{"compound": "rhombohedral LiInSeS", "space_group": "R3m, No. 160", "system": "temperature: 300 K", "method": "ML-r2SCAN+rVV10", "heat capacity at constant volume (C_v) [MJ/(m³ K)]": 1.77}
{"compound": "orthorhombic LaAgTeSe", "space_group": "Cmm2, No. 35", "system": "temperature: 300 K", "method": "ML-r2SCAN+rVV10", "heat capacity at constant volume (C_v) [MJ/(m³ K)]": 1.42}
{"compound": "monoclinic AcScSe₃", "space_group": "P2₁/m, No. 11", "system": "temperature: 300 K", "method": "ML-r2SCAN+rVV10", "heat capacity at constant volume (C_v) [MJ/(m³ K)]": 1.44}
{"compound": "trigonal SrCa₃V₈O₂₄", "space_group": "P-3, No. 147", "system": "temperature: 300 K", "method": "ML-r2SCAN", "heat capacity at constant volume (C_v) [MJ/(m³ K)]": 2.12}
{"compound": "orthorhombic MgZrGeO₄", "space_group": "Imma, No. 74", "system": "temperature: 300 K", "method": "ML-r2SCAN+U", "heat capacity at constant volume (C_v) [MJ/(m³ K)]": 2.50}
{"compound": "triclinic Ba₃SrSb₈O₂₄", "space_group": "P-1, No. 2", "system": "temperature: 300 K", "method": "ML-r2SCAN", "heat capacity at constant volume (C_v) [MJ/(m³ K)]": 2.18}
{"compound": "K3Cu3Sb2", "space_group": "R-3m", "system": "at 300 K", "method": "ML-r2SCAN", "heat capacity at constant volume (C_v) [MJ/(m³ K)]": 1.44}
{"compound": "monoclinic MnTl₃Si₂F₁₃", "space_group": "P2₁, No. 4", "system": "temperature: 300 K", "method": "ML-r2SCAN", "heat capacity at constant volume (C_v) [MJ/(m³ K)]": 2.14}
{"compound": "monoclinic NaAlF₄", "space_group": "P2₁/m, No. 11", "system": "temperature: 300 K", "method": "ML-r2SCAN", "heat capacity at constant volume (C_v) [MJ/(m³ K)]": 2.86}
{"compound": "monoclinic OF", "space_group": "C2/c, No. 15", "system": "temperature: 300 K", "method": "ML-r2SCAN", "heat capacity at constant volume (C_v) [MJ/(m³ K)]": 2.21}
{"compound": "tetragonal NbO(VO₄)", "space_group": "P4/n, No. 85", "system": "temperature: 300 K", "method": "ML-r2SCAN", "heat capacity at constant volume (C_v) [MJ/(m³ K)]": 2.35}
{"compound": "BaSbO3", "space_group": "C2/m", "system": "at 300 K", "method": "ML-r2SCAN", "heat capacity at constant volume (C_v) [MJ/(m³ K)]": 2.30}
{"compound": "monoclinic Ca₂InVO₆", "space_group": "P2₁/c, No. 14", "system": "temperature: 300 K", "method": "ML-r2SCAN", "heat capacity at constant volume (C_v) [MJ/(m³ K)]": 2.83}
{"compound": "monoclinic Ba₃Al₂As₄", "space_group": "C2/c, No. 15", "system": "temperature: 300 K", "method": "ML-r2SCAN+rVV10", "heat capacity at constant volume (C_v) [MJ/(m³ K)]": 1.31}
{"compound": "cubic Ni₆PtO₈", "space_group": "Fm-3m, No. 225", "system": "temperature: 300 K", "method": "ML-r2SCAN+U", "heat capacity at constant volume (C_v) [MJ/(m³ K)]": 3.21}
{"compound": "tetragonal AlTlGa₂Se₆", "space_group": "I4mm, No. 107", "system": "temperature: 300 K", "method": "ML-r2SCAN", "heat capacity at constant volume (C_v) [MJ/(m³ K)]": 1.41}